Calculated results with some random noise added

SnO2 (P42/mnm), vanadium migration by the interstitial mechanism, rutile, charge +3, unpaired electrons: 2; approximate HSE; migration energy along [0 0 1] 0.71 eV